| Compound | Method | Remark | Result |
|---|---|---|---|
| amorphous Si0.46Mg0.34Al0.16La0.04Ox | ML-DFT (r2SCAN) | a learned potential made the glass | estimated gap with tail states 4.28 eV |
| amorphous silicon strontium oxynitride (Si0.92Sr0.08O1.469N0.301) | ML-hybrid DFT (HSE06) | a learned potential made the glass | estimated gap with tail states 4.69 eV |
| amorphous Sb8As7S78Se7 | ML-hybrid DFT (HSE06) | a learned potential made the glass | estimated gap without tail states 2.50 eV |
| amorphous lanthanum silicon oxynitride (La0.62Si0.38O1.381N0.206) | ML-hybrid DFT (HSE06) | a learned potential made the glass | estimated gap with tail states 4.55 eV |
| amorphous Si61Sr26Y13 oxynitride with 21% N | ML-hybrid DFT (HSE06) | a learned potential made the glass | estimated gap with tail states 4.50 eV |
| amorphous SiTiYOx (Si:Ti:Y = 81:14:5) | ML-DFT (r2SCAN) | a learned potential made the glass | estimated gap with tail states 3.65 eV |
| amorphous Si–S (13 at.% Si and 87 at.% S) | ML-r²SCAN+D3 | a learned potential made the glass | estimated gap without tail states 2.65 eV |
| amorphous Ge–Si–Te–Se (23 at.% Ge, 12 at.% Si, 41 at.% Te and 24 at.% Se) | ML-hybrid DFT (HSE06) | a learned potential made the glass | estimated gap without tail states 1.61 eV |
| amorphous Sb–B–Te–S (23 at.% Sb, 14 at.% B, 57 at.% Te and 6 at.% S) | ML-r²SCAN+D3 | a learned potential made the glass | estimated gap without tail states 1.13 eV |
| amorphous Si83Ta17 oxide | ML-DFT (r2SCAN) | a learned potential made the glass | estimated gap with tail states 4.41 eV |
| amorphous Si0.75Sc0.14La0.11Ox | ML-hybrid DFT (HSE06) | a learned potential made the glass | estimated gap with tail states 5.80 eV |
| amorphous Si–Sb–S (4 at.% Si, 9 at.% Sb and 87 at.% S) | ML-r²SCAN+D3 | a learned potential made the glass | estimated gap without tail states 2.05 eV |
| amorphous Ga–Si–Se (39 at.% Ga, 10 at.% Si and 51 at.% Se) | ML-hybrid DFT (HSE06) | a learned potential made the glass | estimated gap without tail states 2.48 eV |
| amorphous Si0.42La0.41Sr0.17Ox | ML-hybrid DFT (HSE06) | a learned potential made the glass | estimated gap with tail states 5.49 eV |
| amorphous Ge–Te–Se–S (15 at.% Ge, 35 at.% Te, 34 at.% Se and 16 at.% S) | ML-r²SCAN+D3 | a learned potential made the glass | estimated gap without tail states 1.29 eV |
| amorphous As–Sb–Se (9 at.% As, 26 at.% Sb and 65 at.% Se) | ML-r²SCAN+D3 | a learned potential made the glass | estimated gap without tail states 1.26 eV |
| amorphous SiLaAlOx (Si:La:Al = 80:18:2) | ML-hybrid DFT (HSE06) | a learned potential made the glass | estimated gap with tail states 5.84 eV |
| amorphous Ge–Sb–Se (43 at.% Ge, 12 at.% Sb and 45 at.% Se) | ML-hybrid DFT (HSE06) | a learned potential made the glass | estimated gap without tail states 1.65 eV |
| amorphous Ge17Se67S16 | ML-r²SCAN+D3 | a learned potential made the glass | estimated gap without tail states 1.84 eV |
| amorphous Ga–Si–Se (4 at.% Ga, 4 at.% Si and 92 at.% Se) | ML-r²SCAN+D3 | a learned potential made the glass | estimated gap without tail states 1.57 eV |
| amorphous As9Ge7Ga8Te76 | ML-r²SCAN+D3 | a learned potential made the glass | estimated gap without tail states 0.94 eV |
| amorphous As–Sb–Se (9 at.% As, 18 at.% Sb and 73 at.% Se) | ML-hybrid DFT (HSE06) | a learned potential made the glass | estimated gap without tail states 1.62 eV |
| amorphous Si0.46La0.23Y0.22Ti0.09Ox | ML-hybrid DFT (HSE06) | a learned potential made the glass | estimated gap with tail states 4.97 eV |
| amorphous Si86Mg14 oxide | ML-DFT (r2SCAN) | a learned potential made the glass | estimated gap with tail states 4.68 eV |
| amorphous SiSrOx (Si:Sr = 89:11) | ML-DFT (r2SCAN) | a learned potential made the glass | estimated gap with tail states 4.47 eV |
| amorphous Al63Si26Sr11 oxynitride with 30% N | ML-hybrid DFT (HSE06) | a learned potential made the glass | estimated gap with tail states 4.13 eV |
| amorphous Ge64Mg28Sr8 oxynitride with 31% N | ML-DFT (r2SCAN) | a learned potential made the glass | estimated gap with tail states 2.79 eV |
| amorphous As–Te–S (23 at.% As, 47 at.% Te and 30 at.% S) | ML-r²SCAN+D3 | a learned potential made the glass | estimated gap without tail states 1.17 eV |
| amorphous GeSrOx (Ge:Sr = 76:24) | ML-hybrid DFT (HSE06) | a learned potential made the glass | estimated gap with tail states 4.52 eV |
| amorphous Ge–Si–Te–Se (6 at.% Ge, 10 at.% Si, 20 at.% Te and 64 at.% Se) | ML-hybrid DFT (HSE06) | a learned potential made the glass | estimated gap without tail states 1.97 eV |
| amorphous La32Si31Mg20Y17 oxide | ML-hybrid DFT (HSE06) | a learned potential made the glass | estimated gap with tail states 5.45 eV |
| amorphous silicon strontium oxynitride (Si0.84Sr0.16O1.293N0.365) | ML-hybrid DFT (HSE06) | a learned potential made the glass | estimated gap with tail states 4.51 eV |